Surrogate-model predictions

Task: estimate the ML-estimated HSE06 result for a nearest-neighbor pair of a Be interstitial and a Sn atom occupying a Hf site in HfO2 (space group Pca21).
Answer: binding energy of the complex formed via Sn_Hf(-2) + Be_i(0) → Sn_Hf–Be_i(-2) 0.67 eV

Task: estimate the surrogate HSE06 result for a complex of Y at a Si site and a vacant Si site in 4H-SiC.
Answer: complex binding energy for total charge 0 1.56 eV